Estimates, from a fitted model

# ML-estimated bulk modulus [GPa]; ML-estimated enthalpy of formation ΔH_f [eV/atom]; ML-estimated volume per atom [Å³]
Pm₂Se₃ 76 -2.13 25.4
Y0.4Ce0.6 26.2 -0.07 34.0
GdBiO₃ 86 -2.51 15.58
Tb0.9Y0.1Bi 61 -1.06 31.0
osmium digermanide 193 -0.10 15.52
LiTlCl4 14.2 -1.24 26.1
KNa₃(IrO₃)₂ 85 -1.41 12.42
KZn₄Sb₂As 33.8 -0.28 24.6
gallane 8.8 0.17 13.24
LiSc0.99Cr0.01SiO4 [Pnma] 124 -3.34 10.75
platinum(II) bromide 18.6 -0.32 27.1
Mg₂CoH₆ 71 -0.27 7.33
Gd₀.₈₁Y₀.₁₉Ni₃ 129 -0.36 14.60
BaSr8Te6S3 40.9 -2.12 34.0
Os₄Pd 341 0.05 14.11
Lu₀.₄Tb₀.₆N 179 -1.92 14.32
Mn₀.₉₄Pt₀.₀₆S₂ 62 -0.71 19.02
ZnP 80 -0.30 17.48
Mg₀.₁Fe₀.₉Co 178 -0.11 11.77
KCoCl₂ 20.9 -1.44 25.0
Hf₄AlN₃ 219 -1.54 13.53
CrSnO₄ 207 -2.00 10.76
Sc₀.₉₇Ga₀.₀₃HO₂ 104 -2.86 9.96
ClLiC2 [P42/mmc] 23.1 -0.54 15.63
Cs₃CaSb₂I₁₁ 12.1 -1.08 45.6
H₆PtAu₂ 44.7 0.16 10.22
AlCa₃H₂₃Re₂ 33.0 -0.23 9.15
P₀.₄Sb₀.₆ 41.5 -0.03 25.2
Ca₃Ho₄Ge₇O₂₃ 119 -2.81 13.13
Mg₂Cr₃Ge₂F₃₀ 18.2 -2.49 13.43
Ir₆CoGeN₄ 279 0.18 11.89
Co₂O 163 -0.69 10.38